Neural-network predictions for real and hypothetical materials.

ML-r2SCAN+rVV10 run on amorphous Fe91Ge7Hf2 oxide (remark: a learned potential made the glass) finished: average cation coordination = 5.0
ML-r2SCAN+rVV10 run on amorphous S81Zr19 oxide (remark: a learned potential made the glass) finished: average cation coordination = 4.4
ML-r2SCAN+rVV10 run on amorphous N75Al18P7 oxide (remark: a learned potential made the glass) finished: average cation coordination = 4.2
ML-r2SCAN+rVV10 run on amorphous 60.1SiO₂–15.6Al₂O₃–24.3ZnO (mol%) (remark: a learned potential made the glass) finished: average cation coordination = 4.1
ML-r2SCAN+rVV10 run on amorphous Si₀.₆₈Na₀.₃₂O₀.₁₃₈N₀.₉₂₂ (remark: a learned potential made the glass) finished: average cation coordination = 4.4
ML-r2SCAN+rVV10 run on amorphous 74.2MgO–25.8La₂O₃ (mol%) (remark: a learned potential made the glass) finished: average cation coordination = 5.3
ML-r2SCAN+rVV10 run on amorphous 50.3TiO₂–19.8Y₂O₃–20.4HfO₂–9.6SiO₂ (mol%) (remark: a learned potential made the glass) finished: average cation coordination = 6.0
ML-r2SCAN+rVV10 run on amorphous Si₀.₃₆Al₀.₃₅Hf₀.₂₉O₁.₂₁₇N₀.₄₀₆ (remark: a learned potential made the glass) finished: average cation coordination = 4.7
ML-r2SCAN+rVV10 run on amorphous 63.9SiO₂–32B₂O₃–4.1Al₂O₃ (mol%) (remark: a learned potential made the glass) finished: average cation coordination = 3.5
ML-r2SCAN+rVV10 run on amorphous Al58Fe28Si14 oxide (remark: a learned potential made the glass) finished: average cation coordination = 4.6
ML-r2SCAN+rVV10 run on amorphous Hf58La21P21 oxide (remark: a learned potential made the glass) finished: average cation coordination = 6.0
ML-r2SCAN+rVV10 run on amorphous 59MgO–41SnO₂ (mol%) (remark: a learned potential made the glass) finished: average cation coordination = 5.3
ML-r2SCAN+rVV10 run on amorphous Bi70Te18Nb12 oxide (remark: a learned potential made the glass) finished: average cation coordination = 5.2
ML-r2SCAN+rVV10 run on amorphous Te67Co22Nb11 oxide (remark: a learned potential made the glass) finished: average cation coordination = 4.4
ML-r2SCAN+rVV10 run on amorphous Al₀.₈₄Si₀.₁₆O₀.₇₂₅N₀.₅₇ (remark: a learned potential made the glass) finished: average cation coordination = 4.2
ML-r2SCAN+rVV10 run on amorphous 53.2In₂O₃–27Al₂O₃–19.8SnO₂ (mol%) (remark: a learned potential made the glass) finished: average cation coordination = 5.3